Estimates from a network trained on simulations for known or invented materials (not calculations):

We ran an ML model of the study of adsorption in HSE06+D4 (starting from r²SCAN+rVV10's structures) on the (001) surface of Cd4Ga10Sb6Te9S (P-1) and found that its adsorption energy of oxygen from HSE06 with the D4 dispersion correction is 1.27 eV.

We ran ML-RPBE on SnIrMg (11-21) (P-62m, no. 189) and found that its RPBE ΔE_ads(*H) is -0.58 eV.

We ran ML-RPBE on CrSi2 (10-14) (R-3m, no. 166) and found that its OH adsorption energy (RPBE) is -0.61 eV.

When HgCdTe2 (1 0 1) (P1, no. 1) is calculated with an ML model of the study of adsorption in HSE06 (starting from r²SCAN's structures), the hybrid-DFT (HSE06) adsorption energy for *H is 1.13 eV.

We ran an ML model of the study of adsorption in HSE06 (starting from r²SCAN's structures) on NbTaN2 (1 1 1) (P4/mmm, no. 123) and found that its hybrid-DFT (HSE06) adsorption energy for *H is -0.67 eV.

We ran ML-RPBE on the (100) surface of CuAl2O4 (Fd-3m) and found that its RPBE ΔE_ads(*O) is 2.57 eV.

We ran an ML model of the study of adsorption in HSE06 (starting from r²SCAN's structures) on Zn3AuCa (1 0 0) (Pm-3m, no. 221) and found that its hybrid-DFT (HSE06) adsorption energy for *H is -0.23 eV.

When Ta3ScO9 (1 0 -3) (P21/m, no. 11) is calculated with ML-RPBE, the RPBE ΔE_ads(*S) is 1.03 eV.